tetragonal YMg8Te3Mo4 (space group I4/mmm, tetragonal) / ML-r²SCAN+rVV10 / site magnetic moment (max.) 0.5 μB
tetragonal Mn3PN (space group P-4m2, tetragonal) / ML-r2SCAN / energy change from FM to the most stable non-FM ordering -360 meV per magnetic atom